Neural-network predictions for possibly hypothetical materials (not first-principles results):

With ML-r2SCAN+rVV10, we obtain for amorphous P25Ga11Te52S12 (remark: a learned potential made the glass) a Young's modulus of 23 GPa.
Calculations on a (001)-oriented Ba2TaO3N surface [Immm, #71] with ML-DFT-r2SCAN yield an ionization potential of 2.2 eV.
With ML-DFT-r2SCAN, we obtain for a (10-11)-oriented Sc5PTe4 surface [R-3m, #166] a surface energy of 0.8 J/m².
With ML-r2SCAN+rVV10 with HSE06 band edges, we obtain for a C-for-S substitution (C_S) in ThSiS4 [I41/a, #88] (remark: further charges may be stable) a transition level above valence band (0/-1) of 1.3 eV.
Calculations on Zr4NiRu3 intermetallic [Pmmm, #47] with ML-DFT-r2SCAN yield a plasma frequency of 4.0 eV.
With ML-r2SCAN+D4, we obtain for a (11-1)-oriented RuTe2I2 surface [C2/m, #12] a surface energy of 0.2 J/m².
With ML-HSE06 on a learned potential's paths, we obtain for Se diffusing interstitially in strontium selenide [Fm-3m, #225] (path: the easiest) a migration barrier of 0.2 eV.
With ML-DFT-HSE06, we obtain for NdMnTeS [P212121, #19] (remark: 4f levels left out) a predicted band gap of 1.3 eV.